Estimated by a model fitted to DFT

Within estimated HSE06, substitutional Se on the Si sublattice paired with interstitial Fe in diamond cubic Si is found to have a binding energy (positive if they attract) (Fermi level at the conduction band's bottom) of 0.57 eV.

Within ML-HSE06, a complex of a Te atom occupying a Ge site and substitutional Te on the Ge sublattice in diamond-cubic Ge is found to have a binding energy (positive if they attract) (between neutral defects) of -0.13 eV.